Predictions of a model fitted to DFT for known or invented materials (not simulated directly).

With ML-r²SCAN+rVV10, we obtain for Ag2ZnIn2Se5(011) surface in C2221 a VBM depth below vacuum of 5.80 eV.
Calculations on a-SiO2/a-HfO2 (oxide layer: 50% Lu + 50% Ga) with ML-DFT (r2SCAN) (remark: a learned potential made the glass; this method failed a lab check; the HfO2 is largely crystalline) yield a ΔV_th of -0.083 V.
Calculations on the Nb4N5–AlN(0001) interface with ML-DFT (r2SCAN) yield an interfacial energy of 1.21 J/m².
With ML-r²SCAN+rVV10, we obtain for TiN(001) on ZrSiO4(101) (zircon structure) (remark: this method failed a lab check) an ideal work of separation of 1.24 J/m².
With ML-DFT (r2SCAN), we obtain for crystalline HfWN2 on amorphous HfO2 with 2 O/nm² between them (remark: a learned potential made the glass; this method failed a lab check) a WF_eff of 4.05 eV.
With ML-r²SCAN+rVV10 with HSE06 band edges, we obtain for fcc Ni(111) on an orthorhombic Ca3GeO(121) substrate (remark: this method failed a lab check) a Φ_Bn of 0.92 eV.
Calculations on Ca4Al2Sb2Se3 in C2/m with ML-hybrid DFT (HSE06) yield an estimated band-gap energy of 1.19 eV.
With ML-r²SCAN+rVV10, we obtain for monolayer BiOCl on Tl(10-10) an energy per unit area to separate the interface into unrelaxed slabs of 0.30 J/m².
Calculations on melt-quenched amorphous 55.6SiO2-23.5Y2O3-21SrO (mol%) with ML-DFT (r2SCAN) (remark: a learned potential made the glass) yield an estimated E_g including tail states of 4.50 eV.
With ML-DFT (r2SCAN), we obtain for Fr2HfPu3O12 in C2/m an estimated band-gap energy of 0.46 eV.
Calculations on K2Rb13Au3Br6Cl6 in I4/mmm with ML-r²SCAN+rVV10 yield an effective hole mass of 1.80 m_e.
With ML-DFT (r2SCAN), we obtain for Tm3YO6(111) surface in Ia-3 (remark: 4f levels left out) a VBM depth below vacuum of 5.72 eV.
With ML-r²SCAN+rVV10, we obtain for KAg2VO4 in Ama2 an electron effective mass m* of 1.87 m_e.
With ML-DFT (r2SCAN), we obtain for Ba4Si3AgP7 in P1 a static dielectric constant ε_0 of 16.8.
Calculations on a film of Ru(0001) on Si-terminated La2SiO5(010) (X1 oxyorthosilicate structure) with ML-r²SCAN+rVV10 with HSE06 band edges yield a Φ_Bn of 2.34 eV.
With ML-r²SCAN+rVV10, we obtain for AgTe5 in Cmcm an E_f of 0.05 eV per atom.